Surrogate-model predictions

formula	method	remark	work of separation [J m⁻²]
Zr2Ni(101) with a Rh(111) overlayer	ML-estimated r2SCAN+rVV10	-	5.13
SiO2(101) [P4_12_12] with a MgPdF6(0001) overlayer	ML-estimated r2SCAN+rVV10	-	1.45
NaInSe2(01-12) with a Co2FeAl(110) overlayer	ML-estimated r2SCAN+rVV10	this method failed a lab check: work of separation	1.48
Pm-3m Ni3Si(110) on P-3m1 BaMg2As2(0001)	ML-estimated r2SCAN+rVV10	this method failed a lab check: work of separation	2.33
ZrS2(0001) with a Ti5Si3(0001) overlayer	ML-estimated r2SCAN+rVV10	this method failed a lab check: work of separation	2.12
Na2Se(111) with a ThSe(100) overlayer	ML-estimated r2SCAN+rVV10	this method failed a lab check: work of separation	0.31
Cmcm YGe(010) on P-6m2 TaN(10-10)	ML-estimated r2SCAN+rVV10	-	2.19
Li2Te(111) with a PbTi3O7(001) overlayer	ML-estimated r2SCAN+rVV10	-	0.69
SrN2O6(111) with a LaRh2(111) overlayer	ML-estimated r2SCAN+rVV10	this method failed a lab check: work of separation	0.97
Cmcm ScGe2(021) on Pm-3m FeCo(110)	ML-estimated r2SCAN+rVV10	-	3.11
ZnCl2(100) with a Cu2CdGeS4(010) overlayer	ML-estimated r2SCAN+rVV10	-	0.68
rhombohedral LaAlO3(11-20) with a LuIr2(110) overlayer	ML-estimated r2SCAN+rVV10	this method failed a lab check: work of separation	1.9
BaSiN2(010) with a CoPt(100) overlayer	ML-estimated r2SCAN+rVV10	this method failed a lab check: work of separation	0.94
MoO3(100) with an YIr2(100) overlayer	ML-estimated r2SCAN+rVV10	this method failed a lab check: work of separation	2.85
LaB6(111) with a ScPd3(111) overlayer	ML-estimated r2SCAN+rVV10	-	3.33
Pbam PbZrO3(001) on R-3m CuGaO2(01-12)	ML-estimated r2SCAN+rVV10	-	1.68
Tl(10-11) with a Pt6Si5(001) overlayer	ML-estimated r2SCAN+rVV10	-	1.87
NaF(100) with a Pt(100) overlayer	ML-estimated r2SCAN+rVV10	this method failed a lab check: work of separation	0.43
Cu3NbS4(110) with a NdRhO3(100) overlayer	ML-estimated r2SCAN+rVV10	-	1.42
Hf5Ge3(10-11) with a Tl(0001) overlayer	ML-estimated r2SCAN+rVV10	-	1.78
Pm-3n Mo3Ge(111) on R-3m RbSmS2(0001)	ML-estimated r2SCAN+rVV10	this method failed a lab check: work of separation	0.43
LaSn3(111) with a PtSi(011) overlayer	ML-estimated r2SCAN+rVV10	-	1.88
R-3m Sb(0001) on C2/c LuNbO4(22-1)	ML-estimated r2SCAN+rVV10	this method failed a lab check: work of separation	0.42
Cs2TeCl6(100) with a Rh(100) overlayer	ML-estimated r2SCAN+rVV10	this method failed a lab check: work of separation	0.43